Properties predicted by machine learning for real and hypothetical materials:

Ba0.5Sr0.5HfO3/SrZr0.75Sn0.25O3 on BaTiO3(001) / an ML model of a dielectric-dependent hybrid + SOC (remark: this method failed a lab check) / valence band offset of Ba0.5Sr0.5HfO3 with respect to SrZr0.75Sn0.25O3 0.15 eV
PbSnO3/AgTa0.75Sb0.25O3 heterojunction, (001) orientation, at the in-plane lattice constant of La0.5Bi0.5InO3 / an ML model of a dielectric-dependent hybrid + SOC (remark: this method failed a lab check) / valence band offset of PbSnO3 with respect to AgTa0.75Sb0.25O3 0.11 eV
β-Al0.5In0.25Ga1.25O3/β-(Al0.625Ga0.375)2O3 heterojunction, (−201) orientation, at the in-plane lattice constant of β-Ga2O3 / an ML model of a dielectric-dependent hybrid + SOC (remark: this method failed a lab check) / valence band offset of β-Al0.5In0.25Ga1.25O3 with respect to β-Al1.25Ga0.75O3 0.43 eV
β-Ga2O3/β-Al1.25In0.5Ga0.25O3 heterojunction, (010) orientation, at the in-plane lattice constant of β-Al0.5In0.5GaO3 / an ML model of a dielectric-dependent hybrid + SOC (remark: this method failed a lab check) / valence band offset of β-Ga2O3 with respect to β-Al1.25In0.5Ga0.25O3 0.19 eV
YScO3/KSbO3 heterojunction, (001) orientation, at the in-plane lattice constant of LaScO3 / an ML model of a dielectric-dependent hybrid + SOC (remark: this method failed a lab check) / valence band offset of YScO3 with respect to KSbO3 0.20 eV
PbHfO3/KTaO3 heterojunction, (001) orientation, at the in-plane lattice constant of GdScO3 / an ML model of a dielectric-dependent hybrid + SOC (remark: this method failed a lab check) / valence band offset of PbHfO3 with respect to KTaO3 0.99 eV
LaAl0.5Sc0.5O3/AgTaO3 heterojunction, (001) orientation, at the in-plane lattice constant of BaSnO3 / an ML model of a dielectric-dependent hybrid + SOC (remark: this method failed a lab check) / valence band offset of LaAl0.5Sc0.5O3 with respect to AgTaO3 -0.55 eV
BiGaO3/Ba0.5Sr0.5Zr0.25Ti0.75O3 on SrTiO3(001) / an ML model of a dielectric-dependent hybrid + SOC (remark: this method failed a lab check) / valence band offset of BiGaO3 with respect to Ba0.5Sr0.5Zr0.25Ti0.75O3 0.88 eV